Surrogate-model predictions

We ran ML-DFT-r2SCAN on Cd hopping between interstitial positions in polar orthorhombic HfO2 (q = 0) and found that its migration barrier is 1.41 eV.

When H migration by the vacancy mechanism in SiC (F-43m) (3C, on Si's site, paired with a vacancy of Si, charge -1) is calculated with ML-predicted DFT-r2SCAN, the migration barrier is 4.56 eV.